Machine-learning estimates, not calculations

Ni(110) with a Pt(111) overlayer by ML-estimated r2SCAN+rVV10 → ideal work of separation 4.58 J/m²
Rb2PtCl6(100) with a Nb3Al2C(100) overlayer by ML-estimated r2SCAN+rVV10 (remark: this method failed a lab check: work of separation) → ideal work of separation 0.76 J/m²
Pbcn W2C(010) on P63/mmc Na3Sb(0001) by ML-estimated r2SCAN+rVV10 (remark: this method failed a lab check: work of separation) → ideal work of separation 1.44 J/m²
MnAs(10-10) with a WSi2(001) overlayer by ML-estimated r2SCAN+rVV10 → ideal work of separation 1.82 J/m²
LaH2(110) with a PdSi(101) overlayer by ML-estimated r2SCAN+rVV10 → ideal work of separation 1.68 J/m²
tetragonal BaTiO3(210) with a CuAlTe2(110) overlayer by ML-estimated r2SCAN+rVV10 → ideal work of separation 1.14 J/m²
Fe3Si(110) with a CaAg(001) overlayer by ML-estimated r2SCAN+rVV10 → ideal work of separation 2.13 J/m²
RbTmS2(0001) with a Ta2C(0001) overlayer by ML-estimated r2SCAN+rVV10 (remark: this method failed a lab check: work of separation) → ideal work of separation 0.4 J/m²
SeO2(100) with a GeF2(100) overlayer by ML-estimated r2SCAN+rVV10 → ideal work of separation 0.31 J/m²
CaHCl(001) with a K2UO4(001) overlayer by ML-estimated r2SCAN+rVV10 → ideal work of separation 0.17 J/m²
CsPbCl3(110) with a CoB(210) overlayer by ML-estimated r2SCAN+rVV10 (remark: this method failed a lab check: work of separation) → ideal work of separation 0.64 J/m²
PrH2(111) with a Hf2Ge(112) overlayer by ML-estimated r2SCAN+rVV10 → ideal work of separation 1.99 J/m²
VNi3(101) with a TiSi2(001) [Cmcm] overlayer by ML-estimated r2SCAN+rVV10 → ideal work of separation 4.6 J/m²
LaP(100) with a MgGeN2(010) overlayer by ML-estimated r2SCAN+rVV10 → ideal work of separation 0.86 J/m²
TaBO4(110) with an ilmenite-type CaSnO3(01-12) overlayer by ML-estimated r2SCAN+rVV10 → ideal work of separation 1.14 J/m²
CrO2(101) with a Th(111) overlayer by ML-estimated r2SCAN+rVV10 → ideal work of separation 4.04 J/m²